{"formula": "Ru (0001)–LiNbO3 (11−20) interface", "xc": "ML-r²SCAN+rVV10 with HSE06 band edges", "electron barrier [eV]": 1.24}
{"formula": "Zn (0001)–ZnWO4 (010) interface", "xc": "ML-r²SCAN+rVV10 with HSE06 band edges", "electron barrier [eV]": 0.51}
{"formula": "CuZn(110) on NaTaO3(001) (orthorhombic perovskite structure)", "xc": "ML-r²SCAN+rVV10 with HSE06 band edges", "electron barrier [eV]": 0.23}
{"formula": "Zr (0001)–corundum-type Al2O3 (01−12) interface", "xc": "ML-r²SCAN+rVV10 with HSE06 band edges", "electron barrier [eV]": 3.32}